formula	functional	interface energy E_int [J m⁻²]
VN on top of GaAs(110)	ML-r2SCAN	1.07
ErGa₂ on top of AlGaAs₂(110)	ML-r2SCAN	0.44
LaZn₅ on top of BAs(110)	ML-r2SCAN	0.51
Ta₃Sn on top of H-terminated diamond(001)	ML-r2SCAN	1.68
Ti₅Si₃ on top of BAs(001)	ML-r2SCAN	0.98
TiB2 on InAlP2(001)	ML-r2SCAN	1.87
Rh₂Si on top of 3C-SiC(001)	ML-r2SCAN	1.39
LaSi2 on β-Ga2O3(-201)	ML-r2SCAN	-3.30
RuO₂ on top of InP(110)	ML-r2SCAN	-2.55
Zr₅Pb₃ on top of InAs(001)	ML-r2SCAN	-0.54
Zr3In on Si(111)	ML-r2SCAN	-0.50
YSi on AlAs(110)	ML-r2SCAN	-0.23
YPd₃ on top of c-BN(110)	ML-r2SCAN	3.38
AuAl2 on GaN(10-10)	ML-r2SCAN	0.78
ZrGe₂ on top of GaSb(110)	ML-r2SCAN	0.73
MgGa₂ on top of ZnO(000-1)	ML-r2SCAN	-2.47
Ru₂Si on top of AlN(000-1)	ML-r2SCAN	2.33
AuIn₂ on top of Ge(111)	ML-r2SCAN	0.63
CaAl₂ on top of Si(111)	ML-r2SCAN	0.54
Sm on top of AlGaN₂(0001)	ML-r2SCAN	-1.17
Yb₃Ge₅ on top of GaN(10-10)	ML-r2SCAN	1.17
Rh₃Te₂ on top of O-terminated diamond(001)	ML-r2SCAN	-1.17
V₂C on top of AlSb(110)	ML-r2SCAN	1.47
ErBi on top of Ga₂AsP(001)	ML-r2SCAN	0.15
Ta₅Sb₄ on top of Ge(110)	ML-r2SCAN	0.96
Er3Si5 on ZnO(0001)	ML-r2SCAN	-4.85
Hf₅Si₃ on top of Si(001), with interfacial Pd	ML-r2SCAN	0.69
PdSi on Ga2AsSb(001)	ML-r2SCAN	0.54
LaPb₃ on top of CdSe(000-1)	ML-r2SCAN	-0.85
YAg on top of GaSb(001)	ML-r2SCAN	-1.00
RuB₂ on top of GaSb(110)	ML-r2SCAN	1.15
Sc₃FeC₄ on top of In₂AsP(001)	ML-r2SCAN	-0.45